Estimated by a model fitted to DFT

Crystal	Method	Remark	Ideal work of separation (W_sep) [J/m²]
TiC(100) (Fm-3m) on a BaSiF6(10-10) (R-3m) substrate	ML-r2SCAN+rVV10	this method failed a lab check: work of separation	0.4